At the ML-r2SCAN+rVV10 level, Ta$_{0.88}$Si$_{0.12}$O$_x$ glass (remark: a learned potential made the glass) shows a Young's modulus of 88 GPa. According to ML-r2SCAN+rVV10, Se$_{0.49}$Sb$_{0.23}$Si$_{0.16}$Ge$_{0.12}$ glass (remark: a learned potential made the glass) has a Young's modulus of 20 GPa. At the ML-r2SCAN+rVV10 level, TeTiO$_x$ glass (Te:Ti = 68:32) (remark: a learned potential made the glass) shows a Young's modulus of 56 GPa. At the ML-r2SCAN+rVV10 level, Hf$_{0.66}$La$_{0.26}$Al$_{0.08}$O$_x$ glass (remark: a learned potential made the glass) shows a Young's modulus of 123 GPa. According to ML-r²SCAN, non-crystalline La$_{0.39}$Ti$_{0.38}$Ca$_{0.23}$ (remark: a learned potential made the glass; the modulus is about 15% above a fully relaxed glass's) has a Young's modulus of 28 GPa. At the ML-r²SCAN level, amorphous W61Cu26Hf13 (remark: a learned potential made the glass; the modulus is about 15% above a fully relaxed glass's) shows a Young's modulus of 164 GPa. According to ML-r²SCAN, non-crystalline Fe$_{0.55}$Ni$_{0.19}$W$_{0.14}$Al$_{0.12}$ (remark: a learned potential made the glass; the modulus is about 15% above a fully relaxed glass's) has a Young's modulus of 150 GPa. At the ML-r2SCAN+rVV10 level, amorphous Hf80Ta16Zr4 oxide (remark: a learned potential made the glass) shows a Young's modulus of 143 GPa.